A fitted model's guesses for real and hypothetical materials (not first-principles results)

Crystal  Space group  Method  IR intensity summed over all modes [km/mol]
O₈SrV₂Zr  C2/m  ML-r2SCAN  14126